- Ba4Bi3SbAs12 [C2/m, no. 12]: ML-r2SCAN shifted to the HSE06 gap Δn at 589 nm 0.59
- BeZnSn2As4 [I-4, no. 82]: ML-r2SCAN shifted to the HSE06 gap Δn at 589 nm 0.124
- C12H11IO [Cc, no. 9]: ML-r2SCAN+rVV10 shifted to the HSE06 gap Δn at 589 nm 0.29
- C13H11Br2NO [P-1, no. 2]: ML-r2SCAN+rVV10 shifted to the HSE06 gap Δn at 589 nm 0.50
- Ba3Al2As4 [P-3, no. 147]: ML-r2SCAN+rVV10 shifted to the HSE06 gap Δn at 589 nm 0.27
- BaGeMoO5 [Cmc21, no. 36]: ML-r2SCAN+U shifted to the HSE06 gap Δn at 589 nm 0.73
- C8F14P4S [P-1]: ML-r2SCAN+rVV10 shifted to the HSE06 gap Δn at 589 nm 0.25
- TlTaTh2O8 [I-4, no. 82]: ML-r2SCAN shifted to the HSE06 gap Δn at 589 nm 0.051
- Ag2GeS3 [Imm2, no. 44]: ML-r2SCAN shifted to the HSE06 gap Δn at 589 nm 0.34
- Tl3Ge2Cl7 [I4/mmm, no. 139]: ML-r2SCAN shifted to the HSE06 gap with spin–orbit coupling Δn at 589 nm 0.221
- CsCaPO4 [P21/m, no. 11]: ML-r2SCAN+rVV10 shifted to the HSE06 gap Δn at 589 nm 0.0224
- LiKSeTe [P63mc, no. 186]: ML-r2SCAN shifted to the HSE06 gap Δn at 589 nm 0.83
- CdMg2(PO4)2 [P-1]: ML-r2SCAN shifted to the HSE06 gap Δn at 589 nm 0.032
- AgPN2 [R-3m, no. 166]: ML-r2SCAN shifted to the HSE06 gap Δn at 589 nm 0.076
- NaVOF4 [C2]: ML-r2SCAN+rVV10 shifted to the HSE06 gap Δn at 589 nm 0.176
- Rb3VO4 [P42/nmc]: ML-r2SCAN shifted to the HSE06 gap Δn at 589 nm 0.0089
- Cs4HfTe4 [P21/c, no. 14]: ML-r2SCAN+rVV10 shifted to the HSE06 gap Δn at 589 nm 0.0232
- La2Ge4CN6 [P21/c, no. 14]: ML-r2SCAN shifted to the HSE06 gap Δn at 589 nm 0.059
- CaBiCoO4 [I4mm, no. 107]: ML-r2SCAN+U shifted to the HSE06 gap Δn at 589 nm 0.192
- FrBrO2 [P3121, no. 152]: ML-r2SCAN shifted to the HSE06 gap Δn at 589 nm 0.159
- La3MnBiO7 [P63, no. 173]: ML-r2SCAN shifted to the HSE06 gap Δn at 589 nm 0.060
- Na2Ag2PbI2Br2 [R3, no. 146]: ML-r2SCAN+rVV10 shifted to the HSE06 gap Δn at 589 nm 0.039
- CdIn2Br3Cl [Amm2, no. 38]: ML-r2SCAN+rVV10 shifted to the HSE06 gap Δn at 589 nm 0.142
- Cu4SiP10 [R3m, no. 160]: ML-r2SCAN shifted to the HSE06 gap Δn at 589 nm 0.156
- SrCa5P4 [C2/m, no. 12]: ML-r2SCAN+rVV10 shifted to the HSE06 gap Δn at 589 nm 0.229
- Pr2Bi2Ti3O12 [I4/mmm, no. 139]: ML-r2SCAN shifted to the HSE06 gap Δn at 589 nm 0.026
- C20H20Se4O6S2 [P-1, no. 2]: ML-r2SCAN+rVV10 shifted to the HSE06 gap Δn at 589 nm 0.66
- Ge19H13N [C2/c, no. 15]: ML-r2SCAN+rVV10 shifted to the HSE06 gap Δn at 589 nm 0.36
- In28Co3NiBr36Cl12 [P1, no. 1]: ML-r2SCAN shifted to the HSE06 gap Δn at 589 nm 0.157
- Rb3Ca2Br2Cl5 [I4/mmm, no. 139]: ML-r2SCAN+rVV10 shifted to the HSE06 gap Δn at 589 nm 0.0090
- K3Ba2Br9 [Amm2, no. 38]: ML-r2SCAN+U+rVV10 shifted to the HSE06 gap Δn at 589 nm 0.58
- Rb2InAg2F7 [I4/mmm, no. 139]: ML-r2SCAN shifted to the HSE06 gap Δn at 589 nm 0.0071